## Ca2SnO4(010) [Pbam] with a Ba2In2O5(100) [Ima2] overlayer
ML-r²SCAN+rVV10 with HSE06 band edges results
valence band step from the substrate to the film: 2.0 eV

## NiAl(110) on top of ZnF2(100) (rutile structure)
ML-r²SCAN+rVV10 with HSE06 band edges results
n-SBH: 1.2 eV

## Zr4Ga2S (Pbam), (031) surface
ML-RPBE results
E_ads(H) from RPBE: -1.1 eV

## C16H12Cu2HgI4N2O (C2/c, #15)
ML-r²SCAN+rVV10 results
electron effective mass: 4 m_e

## RbMnO4 (Pnma), (101) surface, from the bulk band edges
ML-DFT (r2SCAN) results
ionization potential (IP): 7.2 eV

## NbMn2Ni9 (P4/mmm)
ML-DFT (r2SCAN) results
plasma energy: 3.1 eV

## InAs/In0.1875Ga0.8125As on InP(001)
ML-HSE06 + spin-orbit coupling results
remark: this method failed a lab check
valence band step from the second layer to the first layer: 0.0 eV

## GdFeO4 (P21/c)
ML-r²SCAN and HSE06 results
ε∞: 6.8

## potassium chlorate (R3c, #161)
ML-DFT (r2SCAN) results
ε∞: 2.3

## KAgMg2As2Se6 (I222, #23), temperature: 300
ML-DFT (r2SCAN) results
Tr(κL)/3 of the isotopically pure material at 300 K (BTE, r2SCAN functional): 0.4 W/(m·K)

## rhodium palladium antimonide (RhPdSb) (P6_3/mmc, #194)
ML-DFT (r2SCAN) results
remark: without LO-TO splitting
highest phonon wavenumber at q = 0 (without LO–TO splitting): 214 cm^-1

## K3InHgBiF11 (P1, #1)
ML-DFT (r2SCAN) results
shear elastic modulus: 15 GPa

## CaTiO3/PbTi0.5Ge0.5O3 heterojunction (substrate: LaAlO3(001))
an ML model of a dielectric-dependent hybrid + spin-orbit coupling results
remark: this method failed a lab check
valence band step from the second layer to the first layer: -1.1 eV

## Sb3Sr/amorphous HfO2 interface, with 4.5 O/nm² at the interface
ML-DFT (r2SCAN) results
remark: a learned potential made the glass; this method failed a lab check
effective metal work function: 4.4 eV

## MgZn3Se4 (P1)
ML-r²SCAN+rVV10 results
Tr(κL)/3 of the isotopically pure material at 300 K (BTE, r2SCAN functional): 12 W/(m·K)

## La2MnCuV2O2 (P-4m2, #115)
ML-hybrid DFT (HSE06) results
predicted band gap: 0.0 eV